Machine-learning estimates for known or invented materials:

Task: estimate the ML-HSE06 hybrid DFT result for Sr6YRh(BO3)6 [R-3].
Answer: ε$_{inf}$ 3.15

Task: estimate the ML-r2SCAN+U result for orthorhombic FeNbO$_{4}$ (iron niobium oxide) [Pbcn] (remark: without LO-TO splitting).
Answer: highest Γ-point phonon frequency 827 1/cm

Task: estimate the ML-r2SCAN+rVV10 result for the CuIn$_{2}$S$_{4}$ homobilayer (remark: this method failed a lab check).
Answer: reversible work of separation per unit interface area 0.385 J/m2

Task: estimate the ML-GGA-PBEsol result for trigonal ScGa$_{2}$Si$_{2}$Sb$_{3}$ [P3m1].
Answer: G-modulus 32.2 GPa

Task: estimate the ML-r2SCAN meta-GGA result for Cu4SiAsSe4 [I-4].
Answer: estimated VBM–CBM gap 0.00 eV

Task: estimate the ML-r2SCAN, quasi-harmonic to first order result for Sc5Rh4Zn [P4/mmm].
Answer: r²SCAN orientation-averaged coefficient of linear thermal expansion at 300 K 10.0 ×10⁻⁶ K⁻¹

Q: What does ML-r2SCAN meta-GGA give for the (11$\bar{1}$) surface of monoclinic Fe$_{7}$Ge (iron germanide) [C2/m]?
A: The specific surface energy is 2.29 J/m2.

Task: estimate the ML-r2SCAN with HSE06 band edges result for Si on Ca's site in Sr3Ca2O5 [Immm] (remark: further charges may be stable).
Answer: acceptor ionization energy (0/-) 4.60 eV